Estimated by a model fitted to DFT

{"compound": "FeNi(101) on top of hexagonal Si₃N₄(10-10)", "method": "surrogate r²SCAN+rVV10", "remark": "this method failed a lab check: work of separation", "work of separation [J/m²]": 2.86}
{"compound": "Zn(0001) on top of ZrRu(100)", "method": "surrogate r²SCAN+rVV10", "work of separation [J/m²]": 3.67}
{"compound": "SiTe₂(01-11) on top of ZrRu(110)", "method": "surrogate r²SCAN+rVV10", "work of separation [J/m²]": 2.67}
{"compound": "Zr(0001) on top of LiCl(110)", "method": "surrogate r²SCAN+rVV10", "remark": "this method failed a lab check: a work of adhesion's change between two substrates", "work of separation [J/m²]": 0.86}
{"compound": "P4/mmm MnIr(110) on C2/m Zn2V2O7(111)", "method": "surrogate r²SCAN+rVV10", "remark": "this method failed a lab check: work of separation", "work of separation [J/m²]": 2.07}
{"compound": "Cmmm Ta5B6(010) on Pnma Co2Si(001)", "method": "surrogate r²SCAN+rVV10", "work of separation [J/m²]": 4.95}
{"compound": "Li(110) on top of CaO(001)", "method": "surrogate r²SCAN+rVV10", "remark": "this method failed a lab check: a work of adhesion's change between two substrates", "work of separation [J/m²]": 0.72}
{"compound": "Pm-3m TmTl(110) on Fm-3m MgSe(100)", "method": "surrogate r²SCAN+rVV10", "remark": "this method failed a lab check: work of separation", "work of separation [J/m²]": 0.96}
{"compound": "ZrH₂(101) on top of Pd₅B₂(201)", "method": "surrogate r²SCAN+rVV10", "work of separation [J/m²]": 2.71}
{"compound": "Pm-3m LiTl(100) on P63/mmc YSF(0001)", "method": "surrogate r²SCAN+rVV10", "remark": "this method failed a lab check: work of separation", "work of separation [J/m²]": 1.09}
{"compound": "SrPd₂(110) on top of CuInS₂(110)", "method": "surrogate r²SCAN+rVV10", "remark": "this method failed a lab check: work of separation", "work of separation [J/m²]": 1.73}
{"compound": "TiTc(100) on top of BaAg₂(112)", "method": "surrogate r²SCAN+rVV10", "work of separation [J/m²]": 2.29}
{"compound": "YB₁₂(110) on top of HfB₁₂(110)", "method": "surrogate r²SCAN+rVV10", "work of separation [J/m²]": 6.52}
{"compound": "P-3m1 BaMg2Bi2(10-11) on P-4m2 AlGaAs2(112) [zincblende (110)]", "method": "surrogate r²SCAN+rVV10", "work of separation [J/m²]": 0.59}
{"compound": "Fm-3m LaTe(100) on Fm-3m LiF(100)", "method": "surrogate r²SCAN+rVV10", "remark": "this method failed a lab check: work of separation", "work of separation [J/m²]": 0.29}
{"compound": "Ag(110) on top of CoSi(110)", "method": "surrogate r²SCAN+rVV10", "work of separation [J/m²]": 2.09}
{"compound": "LaRh₂(100) on top of PtSb(10-10)", "method": "surrogate r²SCAN+rVV10", "work of separation [J/m²]": 2.81}
{"compound": "Co₂MnSn(111) on top of Ra(100)", "method": "surrogate r²SCAN+rVV10", "work of separation [J/m²]": 1.87}
{"compound": "HfSi(110) on top of ferroelectric orthorhombic ZrO₂(100)", "method": "surrogate r²SCAN+rVV10", "remark": "this method failed a lab check: work of separation", "work of separation [J/m²]": 1.54}
{"compound": "MoSi₂(110) on top of NiSi₂(110)", "method": "surrogate r²SCAN+rVV10", "work of separation [J/m²]": 2.68}
{"compound": "PrH₂(111) on top of Pt₂B(10-10)", "method": "surrogate r²SCAN+rVV10", "work of separation [J/m²]": 2.74}
{"compound": "NbIr₃(100) on top of CoCr₂O₄(100)", "method": "surrogate r²SCAN+rVV10", "remark": "this method failed a lab check: work of separation", "work of separation [J/m²]": 3.16}
{"compound": "V₂GaC(10-10) on top of AuI(001)", "method": "surrogate r²SCAN+rVV10", "remark": "this method failed a lab check: work of separation", "work of separation [J/m²]": 0.54}
{"compound": "Hf₅Ge₃(10-10) on top of MoSe₂(0001)", "method": "surrogate r²SCAN+rVV10", "remark": "this method failed a lab check: work of separation", "work of separation [J/m²]": 1.51}
{"compound": "YScO₃(001) on top of Ba₃V₂O₈(01-12)", "method": "surrogate r²SCAN+rVV10", "work of separation [J/m²]": 1.47}
{"compound": "CoSi(100) on top of NaScO₂(10-14)", "method": "surrogate r²SCAN+rVV10", "remark": "this method failed a lab check: work of separation", "work of separation [J/m²]": 1.32}
{"compound": "Ag(111) on top of HfSi(001)", "method": "surrogate r²SCAN+rVV10", "work of separation [J/m²]": 2.28}
{"compound": "Yb(111) on top of TaAs₂(20-1)", "method": "surrogate r²SCAN+rVV10", "work of separation [J/m²]": 2.33}
{"compound": "Ir₂Si(001) on top of Cu₆Sn₅(110)", "method": "surrogate r²SCAN+rVV10", "work of separation [J/m²]": 2.92}
{"compound": "NdCd(110) on top of PrPt₂(110)", "method": "surrogate r²SCAN+rVV10", "work of separation [J/m²]": 2.96}
{"compound": "TiN(100) on top of Ni₃C(10-14)", "method": "surrogate r²SCAN+rVV10", "work of separation [J/m²]": 2.85}
{"compound": "ZrC(100) on top of Cu₆Sn₅(001)", "method": "surrogate r²SCAN+rVV10", "work of separation [J/m²]": 2}